Machine-learning estimates, not calculations

1. monoclinic hafnium dioxide, tungsten-carbon pair (W_Hf–C_O): ML-HSE06 (remark: shallow levels aren't counted) transition level above valence band (+8/+6) 1.33 eV
2. monoclinic zirconium oxide (space group P21/c), oxygen-nickel pair (O_i–Ni_Zr): ML-HSE06 (remark: shallow levels aren't counted) transition level above valence band (+1/0) 1.12 eV
3. zinc-blende SiGe (space group F-43m), interstitial C next to interstitial O, an ordered alloy: estimated HSE06 binding energy (positive if they attract) (C_i(+1) + O_i(0) → C_i–O_i(+1)) 1.11 eV
4. sapphire (aluminium oxide), zirconium-iodine pair (Zr_Al–I_O): ML-estimated HSE06 (remark: shallow levels aren't counted) transition level above valence band (+2/+1) 5.48 eV
5. diamond (carbon), nickel-magnesium pair (Ni_i–Mg_C): surrogate HSE06 (remark: shallow levels aren't counted) transition level above valence band (-1/-2) 4.85 eV
6. zinc-blende carborundum, germanium-cobalt pair (Ge_Si–Co_C): ML-predicted HSE06 binding energy (positive if they attract) (Fermi level at the valence band's top) 0.17 eV
7. diamond cubic Si (space group Fd-3m), interstitial C next to interstitial Fe: ML-predicted HSE06 binding energy (positive if they attract) (between neutral defects) 1.5 eV
8. monoclinic gallia, sulfur-phosphorus pair (S_O–P_O): surrogate HSE06 binding energy (positive if they attract) (Fermi level at mid-gap) 0.81 eV